InAs(110) [F-43m]/SrO2(001) [I4/mmm] heterointerface by ML-r2SCAN+rVV10 with HSE06 band edges => valence band lineup (InAs measured from SrO2) 1.4 eV
InAs–Al0.875Ga0.125As0.125Sb0.875 heterointerface, coherently strained to (001)-oriented GaAs by ML-HSE06 + SOC (remark: this method failed a lab check) => conduction band lineup (Al0.875Ga0.125As0.125Sb0.875 measured from InAs) 0.6 eV
AlAs0.5Sb0.5/AlSb on GaAs(110) by ML-HSE06 + SOC (remark: this method failed a lab check) => valence band lineup (AlAs0.5Sb0.5 measured from AlSb) -0.5 eV
C7H10S2 (space group Fdd2), temperature: 300 by ML-r2SCAN+rVV10 => Tr(κL)/3 of the isotopically pure material at 300 K (BTE, r2SCAN functional) 1.3 W/mK
a-Nb0.72Sc0.28O2.22 by ML-r2SCAN (remark: a learned potential made the glass) => dielectric constant κ (static) 23
Sc2Hf2ZrGe3 (space group Cm) by ML-r2SCAN => plasma energy ħω_p 2.6 eV
Hf0.9Ca0.1O1.9/1L-MoS2 insulator-semiconductor interface by ML-r2SCAN with hybrid band edges (remark: a learned potential made the glass; this method failed a lab check) => conduction-band offset ΔEc (Hf0.9Ca0.1O1.9 minus MoS2) 2.6 eV
CCl4 (space group P2_1/c) by ML-HSE06 => predicted band gap 5.9 eV
a-Ag0.42Ge0.05Te0.53 by ML-r2SCAN (remark: a learned potential made the glass) => dielectric constant κ (static) 27
La13Gd3O24 (space group C2), O vacancy (V_O), in the growth environment that most promotes this defect by ML-r2SCAN with HSE06 band edges (remark: further charges may be stable) => E_form (EF at midgap) -1.5 eV
Cs3Cr11S18 (space group C2/m) by ML-r2SCAN (remark: without LO-TO splitting) => highest phonon wavenumber at q = 0 (without LO–TO splitting) 384 cm^-1
NiPd6In (space group P4/mmm) by ML-r2SCAN => bulk modulus 172 GPa